formula; symmetry; functional; remark; result
amorphous Al70Ge19Ni11 oxide; -; ML-r²SCAN; a learned potential made the glass; static relative permittivity 9.1
Cu host with Y solute at T = 700 K; -; ML-r²SCAN; -; Gibbs energy of GB segregation -1.42 eV
(11-20) trigonal ordered Mg0.5Cd0.5Te surface; #164; ML-r²SCAN+rVV10; -; surface energy per unit area 0.49 J m-2
(112) tetragonal DyRu2Si2 surface; #129; ML-r²SCAN; -; workfunction 4.29 eV